A fitted model's guesses for real and hypothetical materials.

intermetallic Mg2ZnSn3 (Amm2) by ML-r2SCAN => incompressibility 50.2 GPa
silver lead barium sulfide Ag2PbBaS4 (I-4) by ML-r²SCAN+rVV10 => modulus of rigidity (G) 11.8 GPa
Ti(0001)/baddeleyite-structured ZrO2(−111) interface by ML-r²SCAN+rVV10 with HSE06 band edges => electron injection barrier 1.03 eV
Pm-3m NbRh3(100)/F-43m BAs(110) contact by ML-r²SCAN+rVV10 with HSE06 band edges (remark: this method failed a lab check) => electron injection barrier 1.38 eV